Learned estimates of DFT results (not calculations)

crystal, symmetry, method, limiting efficiency of a 0.5-micrometre-thick solar cell based on the direct absorption spectrum [%]
Ge4S3Te, "R3m, #160", ML-r2SCAN shifted to the HSE06 gap + SOC, 7.0
C6H4BiO2Br, "C2/c, #15", ML-r2SCAN+rVV10 shifted to the HSE06 gap, 0.4
AgCl4H2Rb, "I222, #23", ML-r2SCAN shifted to the HSE06 gap + SOC, 0.0
(Sn4H4P2)(Sn6H2O2F4), P-1, ML-r2SCAN+rVV10 shifted to the HSE06 gap, 16.0
C4H5O3F3, C2, ML-r2SCAN+rVV10 shifted to the HSE06 gap, 0.0
AsCs4H5O16Se3, "P21, #4", ML-r2SCAN shifted to the HSE06 gap, 0.0
C6H4Cl4LiNSTe, "P-1, #2", ML-r2SCAN+rVV10 shifted to the HSE06 gap, 13.1
Br4CdK2, "Cmmm, #65", ML-r2SCAN+rVV10 shifted to the HSE06 gap, 0.0
Cl5Cs3Pb, "P41, #76", ML-r2SCAN+rVV10 shifted to the HSE06 gap, 0.0
K4NpSe5, "I4/m, #87", ML-r2SCAN shifted to the HSE06 gap, 28.5
GeSb4Se3S3O, P4/m, ML-r2SCAN+rVV10 shifted to the HSE06 gap, 22.8
I3Na7O2, "P4/ncc, #130", ML-r2SCAN shifted to the HSE06 gap, 0.6
BaF6Sn2, "C2/c, #15", ML-r2SCAN+U shifted to the HSE06 gap, 0.0
Ga2Mn2O19P2S3, "P-1, #2", ML-r2SCAN+U shifted to the HSE06 gap, 0.6
Li2Na2SSe, "Amm2, #38", ML-r2SCAN shifted to the HSE06 gap, 0.3
Cs2HO2Y, "Cmc21, #36", ML-r2SCAN shifted to the HSE06 gap, 0.0